Estimates for ideal, clean interfaces

Q: What does ML-r²SCAN+rVV10 give for the P-3m1 Ti2O(0001)/Im-3m Fe(110) interface?
A: The work per unit area to separate the interface into two free surfaces is 5.51 J/m2.

Task: estimate the ML-r²SCAN+rVV10 result for the P63/mmc Os(0001)/R-3m NaRhO2(0001) interface (remark: this method failed a lab check: work of separation).
Answer: work per unit area to separate the interface into two free surfaces 1.13 J/m2

Q: What does ML-r²SCAN+rVV10 give for the P-4m2 AlInAs2(112) [zincblende (110)]/Pm-3m KMgH3(110) interface?
A: The work per unit area to separate the interface into two free surfaces is 1.07 J/m2.

Q: What does ML-r²SCAN+rVV10 give for the P4/mmm FeNi(101)/Im-3m Ir3Ge7(110) interface?
A: The work per unit area to separate the interface into two free surfaces is 3.16 J/m2.

Q: What does ML-r²SCAN+rVV10 give for the Pnma Rb2ZnCl4(001)/P-3m1 BaMg2Bi2(10-11) interface?
A: The work per unit area to separate the interface into two free surfaces is 0.36 J/m2.

Q: What does ML-r²SCAN+rVV10 give for the P21/m NbSe3(001)/P42/mcm AgTaF6(001) interface (remark: this method failed a lab check: work of separation)?
A: The work per unit area to separate the interface into two free surfaces is 0.48 J/m2.

Task: estimate the ML-r²SCAN+rVV10 result for the P-3m1 Ta2C(0001)/R-3 La4Ti3O12(0001) interface (remark: this method failed a lab check: work of separation).
Answer: work per unit area to separate the interface into two free surfaces 1.78 J/m2

Task: estimate the ML-r²SCAN+rVV10 result for the Fm-3m TaN(100)/C2/m TiO(20-1) interface.
Answer: work per unit area to separate the interface into two free surfaces 1.76 J/m2

Q: What does ML-r²SCAN+rVV10 give for the Pnnm CuSe2(010)/R-3 ZnSnF6(01-12) interface (remark: this method failed a lab check: work of separation)?
A: The work per unit area to separate the interface into two free surfaces is 0.31 J/m2.

Q: What does ML-r²SCAN+rVV10 give for the Fm-3m Cu(111)/I4/mmm Pa(110) interface?
A: The work per unit area to separate the interface into two free surfaces is 3.56 J/m2.

Task: estimate the ML-r²SCAN+rVV10 result for Pbam Ru5Si3(100) on I41/amd TiO2(101) (remark: this method failed a lab check: work of separation).
Answer: work per unit area to separate the interface into two free surfaces 1.69 J/m2

Q: What does ML-r²SCAN+rVV10 give for P-6m2 NbN(10-10) on P4/mmm FePt(101)?
A: The work per unit area to separate the interface into two free surfaces is 1.96 J/m2.

Q: What does ML-r²SCAN+rVV10 give for the Pm-3m Ni3Si(100)/C2/m NbSb2(001) interface?
A: The work per unit area to separate the interface into two free surfaces is 3.98 J/m2.

Task: estimate the ML-r²SCAN+rVV10 result for the P63mc MoN(10-10)/C2/m Gd3BiO3(100) interface (remark: this method failed a lab check: work of separation).
Answer: work per unit area to separate the interface into two free surfaces 2.1 J/m2

Task: estimate the ML-r²SCAN+rVV10 result for the Pm-3m CuAu3(100)/I-42m Cu2HgGeS4(001) interface (remark: this method failed a lab check: work of separation).
Answer: work per unit area to separate the interface into two free surfaces 1.3 J/m2

Q: What does ML-r²SCAN+rVV10 give for the I4/mmm ZrAl3(101)/P21/c ZnAs2(010) interface (remark: this method failed a lab check: work of separation)?
A: The work per unit area to separate the interface into two free surfaces is 1.92 J/m2.

Task: estimate the ML-r²SCAN+rVV10 result for the P6/mmm NbB2(0001)/Cmcm ZrTe5(021) interface.
Answer: work per unit area to separate the interface into two free surfaces 2.36 J/m2

Task: estimate the ML-r²SCAN+rVV10 result for the P63/mcm Sc5Ge3(10-10)/Fm-3m Co(110) interface.
Answer: work per unit area to separate the interface into two free surfaces 3.57 J/m2

Task: estimate the ML-r²SCAN+rVV10 result for Pm-3m TbZn(110) on Fd-3m YNi2(111).
Answer: work per unit area to separate the interface into two free surfaces 2.64 J/m2

Task: estimate the ML-r²SCAN+rVV10 result for the Fm-3m Al(111)/P63/mmc K3Bi(10-10) interface (remark: this method failed a lab check: work of separation).
Answer: work per unit area to separate the interface into two free surfaces 0.53 J/m2

Task: estimate the ML-r²SCAN+rVV10 result for the P4/nmm PrSF(001)/I-43m Ca4Al6O13(100) interface.
Answer: work per unit area to separate the interface into two free surfaces 0.86 J/m2

Q: What does ML-r²SCAN+rVV10 give for the P4/nmm ThOSe(001)/Pm-3m SrTiO3(100) interface?
A: The work per unit area to separate the interface into two free surfaces is 0.63 J/m2.

Task: estimate the ML-r²SCAN+rVV10 result for the P63/mmc GaS(0001)/Pnnm InS(101) interface.
Answer: work per unit area to separate the interface into two free surfaces 0.33 J/m2

Q: What does ML-r²SCAN+rVV10 give for the Fd-3m ScNi2(111)/Fm-3m Pd(111) interface?
A: The work per unit area to separate the interface into two free surfaces is 4.79 J/m2.